Machine-learning estimates for real and hypothetical materials (not simulated directly)

Compound, Space group, System, Method, Ionization potential (IP) [eV]
Ga3GeSbAs2, Pmn21, "(010)-oriented surface, from the bulk band edges", ML-r²SCAN+rVV10, 4.7
LiInS2, R-3m, "(01-12) surface, from the bulk band edges", ML-hybrid DFT (HSE06), 7.2
Ca3Ga2O6, I4/mmm, "(001) surface, from the bulk band edges", ML-DFT (r2SCAN), 4.9
Rb6AgBi5Te11, C2221, "(150)-oriented surface, from the bulk band edges", ML-r²SCAN+rVV10, 4.5
Cs2CN2, Immm, "(103)-oriented surface, from the bulk band edges", ML-hybrid DFT (HSE06), 3.4
LaUO2I2, P4mm, "(110)-oriented surface, from the bulk band edges", ML-r²SCAN+rVV10, 3.3
BaMg3O6, P21/c, "(10-1)-oriented surface, from the bulk band edges", ML-r²SCAN+U, 5.0
PtBr2F2, Cmmm, "(131)-oriented surface, from the bulk band edges", ML-hybrid DFT (HSE06), 7.8
Sr6Y3Ta2VO18, P-1, "(011) surface, from the bulk band edges", ML-hybrid DFT (HSE06), 5.9
NbNiF6, P-1, "(101)-oriented surface, from the bulk band edges", ML-r²SCAN+U, 5.6
KMg2ScSe2S2, P-3m1, "(10-11)-oriented surface, from the bulk band edges", ML-hybrid DFT (HSE06), 5.2
Ga2O3, I432, "(100) surface, from the bulk band edges", ML-hybrid DFT (HSE06), 8.3